Surrogate-model predictions for known or invented materials (not first-principles results):

Calculations on LaNd2O2 (I4/mmm, tetragonal) with ML-DFT (r2SCAN) yield a plasma frequency of 3.3 eV.
Calculations on PtIrMgSc (F-43m, cubic) with ML-DFT (r2SCAN) yield a plasma frequency of 3.9 eV.
Calculations on Pt5Ir2Ag3Ca (Pm, monoclinic) with ML-DFT (r2SCAN) yield a plasma frequency of 4.0 eV.
With ML-DFT (r2SCAN), we obtain for La5ScAl4CoMo (P-6m2) a plasma frequency of 2.1 eV.